Source of all values: a machine-learned model estimating the named method's output, not calculations or measurements. Some random noise has been added.

With exchange and correlation described by surrogate HSE06, the binding energy of the added interstitial for the Li interstitial bound to the CV cluster in Ge (remark: all defects neutral) is about 2.69 eV.
Surrogate HSE06 puts the pair binding strength (energy by which the neutral pair lies below its separate neutral constituents) for a defect pair in zircon, ZrSiO4 with one Ag atom in place of a host Si atom next to the Ti_i defect at 8.8 eV.
For an interstitial Sc atom attached to a vacant site bordered by two Se in substitutional positions in silicon, surrogate HSE06 gives the sequential binding energy (energy with which the preformed neutral cluster holds one further neutral interstitial) as 2.6 eV.
With surrogate HSE06, the neutral-pair binding energy (positive when the pair is more stable than its separate neutral parts) for Au substituting for Mg adjacent to a single B atom replacing Mg in MgO is 5.72 eV.
